- Mo (110)/LaInO3 (001) (orthorhombic perovskite type): ML-r2SCAN+rVV10 with HSE06 band edges electron barrier height 0.8 eV